As1 Ho1 Se1 (Pnma, No. 62), (101) slab, from the bulk band edges; ML-r2SCAN meta-GGA (remark: 4f levels left out); conduction band minimum below the vacuum level: 4.03 eV
lanthanum vanadate (Cmcm, No. 63), (112) slab, from the bulk band edges; ML-HSE06 hybrid DFT; conduction band minimum below the vacuum level: 3.27 eV
Al2 O6 Sc1 Y1 (Pmn21, No. 31), (120) slab, from the bulk band edges; ML-r2SCAN meta-GGA; conduction band minimum below the vacuum level: 1.67 eV
strontium carbonate (Pnma, No. 62), (001) slab, from the bulk band edges; ML-r2SCAN meta-GGA; conduction band minimum below the vacuum level: -0.20 eV
B9 Br5 Cs1 H5 I1 (P4/nmm, No. 129), (001) slab, from the bulk band edges; ML-r2SCAN+rVV10; conduction band minimum below the vacuum level: 2.41 eV
mercury(II) cyanamide (P21/c, No. 14), (010) slab, from the bulk band edges; ML-r2SCAN+rVV10; conduction band minimum below the vacuum level: 3.98 eV
ScNbO4 (P2/c), (010) surface, from the bulk band edges; ML-HSE06 hybrid DFT; conduction band minimum below the vacuum level: 2.90 eV
LiCdAuTe2 (P-62c), (10-10) surface, from the bulk band edges; ML-r2SCAN+rVV10; conduction band minimum below the vacuum level: 3.89 eV
Al8 As7 Sb1 (F-43m, No. 216), (110) slab, from the bulk band edges; ML-HSE06 hybrid DFT; conduction band minimum below the vacuum level: 3.96 eV
Co2 S4 Si1 Zn1 (Pmn21, No. 31), (011) slab, from the bulk band edges; ML-r2SCAN meta-GGA; conduction band minimum below the vacuum level: 4.44 eV
Ba4 O1 Sb2 (I4/mmm, No. 139), (101) slab, from the bulk band edges; ML-r2SCAN+rVV10; conduction band minimum below the vacuum level: 1.41 eV
Al1 B1 O4 Tl2 (P-1, No. 2), (100) slab, from the bulk band edges; ML-HSE06 hybrid DFT; conduction band minimum below the vacuum level: 2.49 eV